# Values estimated by a neural network for known or invented materials (not simulated directly)

At the ML-r²SCAN+rVV10 with HSE06 band edges level, the tetragonal NbAs (001)/cubic Y₂Ti₂O₇ (100) interface (remark: this method failed a lab check) shows a Schottky barrier to the conduction band of 0.59 eV.
At the ML-r²SCAN with HSE06 band edges level, a Co atom occupying a Si lattice site in osmium sesquisilicide [Pbcn] (Δμ at the growth limit of lowest defect ΔHf) (remark: further charges may be stable) shows a midgap formation energy of 2.25 eV.
At the ML-r2SCAN level, SrCu(SeO3)2 [C2/c] shows a predicted band gap of 1.70 eV.
According to ML-r2SCAN, CdH2Te2O8 [P21/c] has a hole effective mass of 6.3 m_e.
At the ML-r2SCAN level, As1 Cd1 Lu1 Se1 [P6₃mc] shows a bulk modulus of 64 GPa.
At the ML-r²SCAN+D4 level, the (312) surface of Ag3SbS4 [I-42m] shows an ionisation energy of 5.73 eV.
According to ML-r2SCAN, a neutral Si vacancy in B2 La6 Na9 Si4 [P4mm] (Si-rich chemical potentials) has a ΔEf of 1.94 eV.
According to ML-r²SCAN+rVV10 with HSE06 band edges, Fd-3m TiW(110) [bcc (110)] on Cmcm SnSe(010) (remark: this method failed a lab check) has a Schottky barrier to the conduction band of -0.02 eV.